- amorphous Ta51Co22Y19Sc8 oxide: ML-r2SCAN with HSE06's shift (remark: a learned potential made the glass; this method failed a lab check) predicted E_Tauc 4.55 eV
- amorphous As58Sb19Se23: ML-r2SCAN with HSE06's shift (remark: a learned potential made the glass; this method failed a lab check) predicted E_Tauc 0.73 eV
- amorphous Zr82Si18 oxide: ML-r2SCAN with HSE06's shift (remark: a learned potential made the glass; this method failed a lab check) predicted E_Tauc 5.22 eV
- amorphous Al0.96Si0.04OxNy (N/(N+O) = 0.23): ML-r2SCAN with HSE06's shift (remark: a learned potential made the glass; this method failed a lab check) predicted E_Tauc 4.78 eV
- amorphous La0.49Ta0.4Hf0.11O1.955: ML-r2SCAN with HSE06's shift (remark: a learned potential made the glass; this method failed a lab check) predicted E_Tauc 5.11 eV
- amorphous Si0.59P0.23Al0.18O2.025: ML-r2SCAN with HSE06's shift (remark: a learned potential made the glass; this method failed a lab check) predicted E_Tauc 7.41 eV
- amorphous Ta0.68Pb0.32O2.02: ML-r2SCAN with HSE06's shift (remark: a learned potential made the glass; this method failed a lab check) predicted E_Tauc 4.21 eV
- amorphous Al0.58Ga0.23B0.19O1.5: ML-r2SCAN with HSE06's shift (remark: a learned potential made the glass; this method failed a lab check) predicted E_Tauc 4.87 eV